## ZnSnN<sub>2</sub> (P3m1)
ML-G0W0 with spin-orbit coupling results
predicted band gap: 1.67 eV

## Ca<sub>2</sub>In<sub>3</sub>Br<sub>7</sub> (Cmc2<sub>1</sub>)
ML-HSE results
predicted band gap: 3.58 eV

## SrAl<sub>2</sub>C<sub>2</sub> (P-3m1)
ML-HSE results
predicted band gap: 1.21 eV

## C<sub>13</sub>H<sub>24</sub>BrNO (P-1)
ML-HSE results
predicted band gap: 5.18 eV

## tetragonal F6NaPu2 (I4/mmm)
ML-HSE results
predicted band gap: 0.00 eV

## SrCoGaSiN<sub>4</sub> (I-4)
ML-HSE results
predicted band gap: 1.85 eV

## Hf<sub>2</sub>IrPtSnBi (Pmm2)
ML-HSE results
predicted band gap: 0.98 eV

## HfSc<sub>6</sub>Ta<sub>6</sub>Ti<sub>9</sub>Mo<sub>5</sub> (I-4m2)
ML-HSE results
predicted band gap: 0.00 eV

## LaSmTc<sub>6</sub>O<sub>6</sub>F<sub>6</sub> (Pma2)
ML-HSE results
remark: 4f levels left out
predicted band gap: 1.32 eV

## monoclinic CsScAsPSe6 (Cc, No. 9)
ML-HSE results
predicted band gap: 2.37 eV

## NiGaTeO6 (P-31c)
ML-HSE results
predicted band gap: 0.03 eV

## RbH<sub>2</sub>I (Pmmn)
ML-HSE results
predicted band gap: 5.59 eV

## RbCrReO<sub>6</sub>(CO<sub>3</sub>) (P2<sub>1</sub>/c)
ML-HSE results
predicted band gap: 4.11 eV

## Na3Sr2YRh3O11 (Amm2)
ML-HSE results
predicted band gap: 0.09 eV

## Ca<sub>4</sub>SiAg<sub>2</sub>Hg<sub>24</sub>Pt (I-4)
ML-HSE results
predicted band gap: 0.00 eV

## Tl<sub>3</sub>BiO<sub>3</sub> (R3c)
ML-HSE results
predicted band gap: 2.23 eV

## Mn5Sc2S8 (P-1)
ML-HSE results
predicted band gap: 2.01 eV

## BaPdF<sub>6</sub> (R-3m)
ML-HSE results
predicted band gap: 4.31 eV

## AlGa<sub>2</sub>As<sub>6</sub>N<sub>13</sub> (R3m)
ML-HSE results
predicted band gap: 2.75 eV

## WNi<sub>2</sub> (P6<sub>2</sub>22)
ML-GW (G₀W₀@r2SCAN) results
predicted band gap: 0.19 eV

## Be<sub>2</sub>NbN<sub>3</sub> (Cc)
ML-HSE results
predicted band gap: 2.78 eV

## Na<sub>2</sub>TiO<sub>3</sub> (C2/m)
ML-HSE results
predicted band gap: 4.99 eV

## Rb3SeF (Pm-3m)
ML-HSE results
predicted band gap: 3.02 eV

## Ag<sub>2</sub>BeS<sub>2</sub> (P2<sub>1</sub>/c)
ML-HSE results
predicted band gap: 2.06 eV

## Na5AlO4 (Pbca)
ML-HSE results
predicted band gap: 4.21 eV

## In<sub>3</sub>Mo<sub>2</sub>S<sub>7</sub> (P-6)
ML-HSE results
predicted band gap: 1.42 eV

## Co<sub>14</sub>AlPt (P4/mmm)
ML-HSE results
predicted band gap: 0.00 eV

## Ag<sub>2</sub>ScGeSe<sub>4</sub> (Pmn2<sub>1</sub>)
ML-HSE results
predicted band gap: 0.00 eV

## NiB48As8 (Cm)
ML-HSE results
predicted band gap: 1.67 eV

## Cs<sub>2</sub>HgRu(CN)<sub>6</sub> (P1)
ML-HSE results
predicted band gap: 4.90 eV

## Mg<sub>2</sub>Fe<sub>2</sub>GeSe<sub>7</sub> (P-3m1)
ML-DD-r2SCANH with spin-orbit coupling results
predicted band gap: 0.58 eV

## LiSr<sub>3</sub>Sc<sub>2</sub>InAs<sub>2</sub>O<sub>5</sub> (I-4m2)
ML-HSE results
predicted band gap: 1.93 eV